Approximate values from a learned model for real and hypothetical materials:

With ML-r2SCAN+rVV10 shifted to the HSE06 gap, we obtain for C12H28Br12Cu6N4Pb [R-3] a direct absorption at 589 nm of 0.0 per μm.

Calculations on Mn3Zn6CoRuO13 [P63mc] with ML-r2SCAN+U shifted to the HSE06 gap yield a direct absorption at 589 nm of 2.4 per μm.

With ML-r2SCAN shifted to the HSE06 gap, we obtain for PbScO5As [Pnma] a direct absorption at 589 nm of 0.0 per μm.

With ML-r2SCAN+rVV10 shifted to the HSE06 gap, we obtain for LiBeCl3 [P-1] a direct absorption at 589 nm of 0.0 per μm.

Calculations on C14H14PdN2O6 [P-1] with ML-r2SCAN+rVV10 shifted to the HSE06 gap yield a direct absorption at 589 nm of 0.0 per μm.

With ML-r2SCAN+rVV10 shifted to the HSE06 gap, we obtain for C16H12NiN8 [C2/c] a direct absorption at 589 nm of 0.0 per μm.

Calculations on Ba3La7BiF30 [C2/c] with ML-r2SCAN shifted to the HSE06 gap yield a direct absorption at 589 nm of 0.0 per μm.

Calculations on MgVCr2O7 [C2] with ML-r2SCAN+U shifted to the HSE06 gap yield a direct absorption at 589 nm of 2.8 per μm.

Calculations on C12H13N3Y3 [P-1] with ML-r2SCAN+rVV10 shifted to the HSE06 gap yield a direct absorption at 589 nm of 0.0 per μm.

With ML-r2SCAN+U shifted to the HSE06 gap, we obtain for Mg3TeO6 [R-3] a direct absorption at 589 nm of 0.0 per μm.

With ML-r2SCAN+rVV10 shifted to the HSE06 gap, we obtain for C10H12Te3 [P-62m] a direct absorption at 589 nm of 0.4 per μm.

With ML-r2SCAN+rVV10 shifted to the HSE06 gap, we obtain for TcK2I2Br4 [C2/m] a direct absorption at 589 nm of 0.1 per μm.

Calculations on Sn3ZnCa2Ba3 [Pbcn] with ML-r2SCAN shifted to the HSE06 gap yield a direct absorption at 589 nm of 61.6 per μm.

With ML-r2SCAN shifted to the HSE06 gap + SOC, we obtain for ZnBiO2I [P21/m] a direct absorption at 589 nm of 0.0 per μm.

Calculations on zinc phosphorus trisulfide [Amm2] with ML-r2SCAN+rVV10 shifted to the HSE06 gap yield a direct absorption at 589 nm of 0.0 per μm.

Calculations on ZrFe2O5 [Cmcm] with ML-r2SCAN shifted to the HSE06 gap yield a direct absorption at 589 nm of 0.0 per μm.